# A fitted model's guesses for possibly hypothetical materials

compound  method  remark  work of separation [J m-2]
P63/mmc Mg(10-11) on Fd-3m Ag2MoO4(110)  ML-r2SCAN+rVV10  this method failed a lab check  2.45
PrOI(001)/Cs2PtCl6(110) interface, fit 2  ML-r2SCAN+rVV10  this method failed a lab check  0.15
Ga$_2$Te$_5$(100) (I4/m)/CsPbBr$_3$(010) (Pnma), fit 2  ML-r2SCAN+rVV10  this method failed a lab check  0.24
LaOS(110) (Cmce)/ZnGa$_2$O$_4$(100) (Fd-3m)  ML-r2SCAN+rVV10  this method failed a lab check  1.72
TiC(100) (Fm-3m)/InGaAs$_2$(112) (P-4m2) [zincblende (110)]  ML-r2SCAN+rVV10  this method failed a lab check  0.88
WB$_2$(0001) (P6$_3$/mmc)/AlB$_2$(0001) (P6/mmm)  ML-r2SCAN+rVV10  this method failed a lab check  5.36
Fm-3m CsF(100) on F-43m ZnSe(100)  ML-r2SCAN+rVV10  this method failed a lab check  0.57
Al(111) (Fm-3m)/Nd$_2$O$_2$S(0001) (P-3m1)  ML-r2SCAN+rVV10  this method failed a lab check  0.96
Ta$_2$C(0001) (P-3m1)/OsP$_2$(010) (Pnnm)  ML-r2SCAN+rVV10  this method failed a lab check  4.21
AgInSe$_2$(101) (I-42d)/Li$_3$TaO$_4$(001) (C2/c)  ML-r2SCAN+rVV10  this method failed a lab check  0.56
P6422 TaSi2(10-10) on P21/c Ca3WO6(010)  ML-r2SCAN+rVV10  this method failed a lab check  2.02
FeNi$_3$(111) (Pm-3m)/CdSe(10-10) (P6$_3$mc)  ML-r2SCAN+rVV10  this method failed a lab check  1.52
LaSb(100) (Fm-3m)/BiInO$_3$(110) (Pna2$_1$)  ML-r2SCAN+rVV10  this method failed a lab check  1.08
Nd$_2$O$_2$Te(103) (I4/mmm)/Sc$_3$InN(100) (Pm-3m)  ML-r2SCAN+rVV10  this method failed a lab check  1.60
Sr$_3$SnO(100) (Pm-3m)/CuAl$_2$(101) (I4/mcm)  ML-r2SCAN+rVV10  this method failed a lab check  1.68
Nb$_3$B$_2$(110) (P4/mbm)/SnTe(110) (Fm-3m)  ML-r2SCAN+rVV10  this method failed a lab check  2.56